formula	symmetry	system	functional	surface energy σ [J/m2]
TiC	Fm-3m	(100) surface	ML-DFT (r2SCAN)	1.77
Ca3NbRu4	R-3m	(01-12) surface	ML-DFT (r2SCAN)	1.01